Note: every value here is a machine-learned estimate of the named method's result; none was calculated or measured. Some random noise has been added.

In the case of RuAl(110) in contact with β-gallia-type Al2O3(100) across an interface containing B at 1/4 monolayer coverage (remark: not checked against measurements), the relaxed work of separation (cost per unit area of detaching the film, with the impurity on the more favourable face) from surrogate r2SCAN is about 0.3 J/m².
Method: surrogate r2SCAN+rVV10; property: work of separation (relaxed separated slabs minus the joined interface, per unit area, with the impurity on its preferred side); structure: Cr(110) in contact with La2O3(0001) (A-type sesquioxide structure) across an interface containing B at 0.28 monolayer coverage (remark: this method failed a lab check: a work of adhesion's change between two substrates); value: about 1.8 J/m².
With exchange and correlation described by surrogate r2SCAN, the relaxed work of separation for the Ni(001)/Y2SiO5(001) (X2 oxyorthosilicate structure) junction incorporating 6.2e14 atoms/cm² of S (remark: not checked against measurements) is 0.1 J/m2.
[surrogate r2SCAN] The relaxed separation energy per unit area for an overlayer of Cu(111) on IrO2(101) (rutile structure) with Cl at a coverage of 1/4 ML at the buried interface (remark: not checked against measurements) is 0.9 J/m².
The surrogate r2SCAN+rVV10 prediction for the interfacial work of separation (both surfaces relaxed, impurity retained by the one that binds it more strongly) of an overlayer of V(110) on fluorite-type NiSi2(110) with an amount of O equivalent to 0.15 ML at the buried interface (remark: this method has passed no lab check, and failed one on pairs that react) is 3.4 J/m².
Within the surrogate r2SCAN+rVV10 approximation, the relaxed separation work (lower of the values for leaving the impurity on the film or on the substrate) for a layer of Au(001) on a substrate of rock salt-type VC(001) with 12.7 atoms/nm² of S sandwiched between them (remark: this method has passed no lab check, and failed one on pairs that react) takes the value 0.8 J/m2.
For the interfacial work of separation for Ba(110) in contact with rock salt-type TiN(110) across an interface containing P at 1.33 monolayer coverage (remark: not checked against measurements), the surrogate r2SCAN value is about 0.9 J/m².
The value we adopt for the surrogate r2SCAN relaxed work of separation of Be(0001) on KBr(110) (rock salt structure) with 2.8 atoms/nm² of Cr between them (remark: not checked against measurements) is 0.62 J/m2.
Surrogate r2SCAN+rVV10 puts the interfacial work of separation for the interface between Os(0001) and ε-TaN-type TaN(10-11) containing an amount of O equivalent to 0.59 ML (remark: this method has passed no lab check, and failed one on pairs that react) at 0.9 J/m2.
System: an overlayer of Ir(001) on IrO2(101) (rutile structure) with 1.2e15 atoms/cm² of C at the buried interface (remark: not checked against measurements); functional: surrogate r2SCAN; relaxed separation work (lower of the values for leaving the impurity on the film or on the substrate): 2.4 J/m2.
According to surrogate r2SCAN+rVV10, the relaxed film-substrate work of separation for an interface holding 3.2e14 H atoms per square centimetre between Pt(001) and corundum-type In2O3(0001) (remark: this method failed a lab check: a work of adhesion's change between two substrates) equals about 1.22 J/m2.
Q: What is the surrogate r2SCAN+rVV10 separation energy per unit area (after relaxation, impurity kept on the side that minimizes the energy) for the interface between Ta(110) and HfC(001) (rock salt structure) containing 0.57 ML of N (remark: this method has passed no lab check, and failed one on pairs that react)? A: about 2.22 J/m².
As for MnP-type PtSi(111) coated with W(110), with 6.8 atoms of S per square nanometre at the boundary (remark: this method has passed no lab check, and failed one on pairs that react), the relaxed separation work with surrogate r2SCAN+rVV10 comes out at 1.0 J/m².
In surrogate r2SCAN, the relaxed separation work associated with Cu(111) in contact with K2NiF4-type Sr2TiO4(001) across an interface containing 0.90 ML of N (remark: not checked against measurements) is 0.1 J/m2.
